Output of a DFT surrogate:

We ran an ML model of a dielectric-dependent hybrid + spin-orbit coupling on the SrTi₀.₅Hf₀.₅O₃/Ag₀.₅K₀.₅TaO₃ interface, (001) orientation, at the in-plane lattice constant of BaTiO₃ (remark: this method failed a lab check) and found that its conduction band step from the first layer to the second layer is -0.79 eV.
When W and La on each other's sites in La2WO6 [P212121] (charge: 0) is calculated with ML-r²SCAN, the ΔE for site exchange of a nearby atom pair is 3.48 eV.
When an As antisite on the F site (AsF) in cubic Ca₃AsF₃ [Pm3̄m] is calculated with ML-r2SCAN+rVV10 with HSE06 band edges (remark: further charges may be stable), the (+/0) charge transition level above the VBM is 0.53 eV.
We ran ML-r²SCAN on monoclinic Ag₅Cd₃ [C2/c] and found that its E_form is -0.05 eV/atom.